Machine-learning estimates, not calculations

{"compound": "film of cubic Cu3VSe4(110) on orthorhombic BaTiO3(010)", "method": "estimated r2SCAN+rVV10", "work of separation [J/m²]": 0.82}
{"compound": "film of cubic FeNi3(110) on hexagonal Ru(10-10)", "method": "estimated r2SCAN+rVV10", "work of separation [J/m²]": 4.39}
{"compound": "film of cubic Cu2O(110) on cubic CsAu(110)", "method": "estimated r2SCAN+rVV10", "work of separation [J/m²]": 1.52}
{"compound": "film of cubic Na(110) on tetragonal Nb5Si3(100)", "method": "estimated r2SCAN+rVV10", "work of separation [J/m²]": 1.27}
{"compound": "Fddd TiSi2(111) on P-6m2 GaSe(0001)", "method": "estimated r2SCAN+rVV10", "remark": "this method failed a lab check: work of separation", "work of separation [J/m²]": 0.29}
{"compound": "P6/mmm CoSn(10-10) on Pm-3m PdCu3(100)", "method": "estimated r2SCAN+rVV10", "work of separation [J/m²]": 3.16}
{"compound": "film of rhombohedral Y2C(10-14) on trigonal Ta2C(01-11)", "method": "estimated r2SCAN+rVV10", "work of separation [J/m²]": 2.33}
{"compound": "R-3m Y2C(10-14) on P4/mmm TiAl(110)", "method": "estimated r2SCAN+rVV10", "work of separation [J/m²]": 1.99}
{"compound": "Pm-3m HoTl(100) on C2/m AlNbO4(20-1)", "method": "estimated r2SCAN+rVV10", "remark": "this method failed a lab check: work of separation", "work of separation [J/m²]": 2.26}
{"compound": "P63/mmc VP(10-10) on Pm-3m YZn(100)", "method": "estimated r2SCAN+rVV10", "work of separation [J/m²]": 2.87}
{"compound": "film of cubic PrHg(110) on hexagonal CuScO2(10-10)", "method": "estimated r2SCAN+rVV10", "remark": "this method failed a lab check: work of separation", "work of separation [J/m²]": 1.22}
{"compound": "film of tetragonal TiH2(101) on monoclinic NbAs2(10-1)", "method": "estimated r2SCAN+rVV10", "work of separation [J/m²]": 1.61}